Estimates from a network trained on simulations for materials that may not exist (not simulated directly)

amorphous Mg47Al33As20 oxide by an ML model of a learned potential -> specific mass 3.2 g/cm3
amorphous silicon-arsenic-antimony-sulfur (8 at.% Si, 5 at.% As, 8 at.% Sb and 79 at.% S) by an ML model of a learned potential -> specific mass 2.4 g/cm3